Estimated by a model fitted to DFT

Compound	Theory	Remark	Work of separation [J/m²]
Ho(10-10) grown on Sc2C(0001)	ML-estimated r2SCAN+rVV10	-	2.25
Pt2B(0001) grown on Rb2S(111)	ML-estimated r2SCAN+rVV10	this method failed a lab check: work of separation	0.49
SrAgP(0001) grown on NiCl2(0001)	ML-estimated r2SCAN+rVV10	-	0.54
Ir3Si(101) grown on BaPd(010)	ML-estimated r2SCAN+rVV10	-	2.04
TiTe2(0001) grown on PtIn2(110)	ML-estimated r2SCAN+rVV10	-	0.74
Ni2Si(100) grown on Os(0001)	ML-estimated r2SCAN+rVV10	-	4.43
Ti6Ge5(010) grown on BiOI(001)	ML-estimated r2SCAN+rVV10	this method failed a lab check: work of separation	0.55
Pt(001) on Al2O3(11−20) (corundum structure)	ML-estimated r2SCAN+rVV10	this method failed a lab check: a work of adhesion's change between two substrates	1.45